Estimates, from a fitted model

# ML-estimated volume resistivity [μΩ-cm]; ML-estimated average atomic volume [Å³]
PrSbPt is 117 24
ZrTe₅Pd is 51 28
ErFe2B2C is 98 10.7
BaSrNiAs₂ is 72 27
TiSiRh is 212 14.3
LaTl₂As₂ is 143 28
LiYbSn is 68 24
MnCo₂Te is 43.5 14.1
Ce₁₁Si₉Rh₄ is 201 23
Li₂Ag₀.₉Ir₀.₁Pb is 23.4 18.3
LaVP3 is 138 18.5
HoNi₂Ge₂C is 54 14.1
TmNi0.02Pt2.98 (space group Pm-3m) is 29.9 16.4
TaF (space group I4₁md) is 66 14.7
Tb(FeSi)2 (space group I4/mmm) is 93 15.4
Sm₃Co₇Sb₄ is 131 17.3
HoAl₅PtRh₂ is 38.5 16.0
Er₂TaO₂ (space group I4/mmm) is 100 15.4
Ir₂Hf₈Se is 158 20
HfAl₁₂ is 22.5 17.3
ZrIGe is 75 25
ScPd₀.₉₇Fe₀.₀₃Al is 44.2 17.4
Sn₃Se₄ is 188 27
Tm3Li4Ge4 is 57 18.4